Estimates, from a fitted model

Columns: ML-estimated modulus of compression [GPa]; ML-estimated thermal conductivity [W/(m K)]; ML-estimated formation enthalpy [eV/atom]; ML-estimated fusion temperature [kelvin]; ML-estimated average atomic volume [Å³]
Al2BrH9O11P2 = 35.4 1.64 -1.9 720 10.3
Ta5O6 = 269 7.3 -2.2 2286 11.5
CaZn2Bi2 = 47.2 2.09 -0.40 1040 27
SrNiSi2O6 = 108 3.78 -2.9 1807 11.7
Rb3Os2Cl7O14 = 13.2 1.09 -0.9 457 19.8
La2B5 [P21/c] = 125 27.1 -0.56 2383 14.0
SbSHCl10 = 9.1 0.69 -0.54 286 27
BaSb3 = 30.7 1.38 -0.62 1081 34